Approximate values: calculated results with some random noise added.

Question: For Pd_{i} diffusion in WS2 (P63/mmc, bulk 2H, q = 0), what is the migration barrier (within the (0 0 1) plane) in approximate DFT-HSE06? Answer: 0.8 eV.
Density functional theory with approximate DFT-r2SCAN puts the migration barrier (in all three dimensions) for migration of the S_{O}–V_{O} pair in GeO2 (P42/mnm, rutile, q = 0) at about 3.77 eV.
Approximate DFT-r2SCAN | Sb_{i} diffusion in SnO2 (P42/mnm, rutile, q = +5) (remark: In r2SCAN a form with the displaced host atom further from the guest, or the host further rearranged, lies up to 0.4 eV below the lowest compact form) | migration barrier (along [0 0 1]) | 1.93 eV
The approximate DFT-r2SCAN functional places the migration barrier (in all three dimensions) for interstitial vanadium diffusion in BAs (F-43m, zinc-blende, q = +1, unpaired electrons: 2) at about 2.21 eV.
If you need the migration barrier (along [0 1 0]) for Be_{i} diffusion in Ga2O3 (C2/m, β-phase, q = +2), approximate DFT-HSE06 gives 0.35 eV.
The approximate DFT-HSE06 number for the migration barrier (in all three dimensions) of Ar migration by the interstitial mechanism in CdTe (F-43m, zinc-blende, charge 0) is 1.05 eV.
At the approximate DFT-r2SCAN level, the migration barrier (along [1 0 1]) for Sn_{i} diffusion in ZrO2 (P21/c, monoclinic, q = +4) is about 2.31 eV.
The short answer is that the approximate DFT-HSE06 migration barrier (in all three dimensions) for migration of the Hf_{Ga}–V_{Ga} pair in GaAs (q = -2) is 2.0 eV.
Note that the approximate DFT-r2SCAN migration barrier (in all three dimensions) for P_{i} diffusion in BN (F-43m, zinc-blende, q = +1) (remark: At the highest saddle the closed shell isn't the lowest electronic state) is 4.3 eV.
Entry for He_{i} diffusion in SrTiO3 (I4/mcm, tetragonal, q = 0): approximate DFT-r2SCAN migration barrier (in all three dimensions) = about 0.94 eV.
Estimated migration barrier (within the (0 0 1) plane) for Cr migration by the interstitial mechanism in WSe2 (P63/mmc, bulk 2H, charge +1, unpaired electrons: 5) (approximate DFT-r2SCAN): 0.50 eV.
With approximate DFT-HSE06, the migration barrier (in all three dimensions) for Ni_{i} diffusion in InGaAs2 (P-4m2, ordered zinc-blende, q = 0) is about 0.3 eV.
